Properties predicted by machine learning (not calculations):

## InRhO4 (space group P21/c), (101) surface
ML-r2SCAN meta-GGA results
workfunction: 6.4 eV

## Zr5Ru4Ag (110) (space group P4/mmm)
ML-r2SCAN meta-GGA results
workfunction: 4.1 eV

## O2TiIr3 (space group Cmmm), (001) surface
ML-r2SCAN meta-GGA results
workfunction: 5.7 eV

## CaRhGe2 (010) (space group Cmcm)
ML-r2SCAN meta-GGA results
workfunction: 2.7 eV

## NbSnSb (space group P4/nmm), (001) surface
ML-r2SCAN+rVV10 results
workfunction: 4.9 eV

## ReZn2As (space group P4/mmm), (102) surface
ML-r2SCAN meta-GGA results
workfunction: 4.5 eV

## Al2Si (130) (space group Fddd)
ML-r2SCAN meta-GGA results
workfunction: 4.2 eV

## MgCuAu14 (space group P4/mmm), (101) surface
ML-r2SCAN meta-GGA results
workfunction: 4.9 eV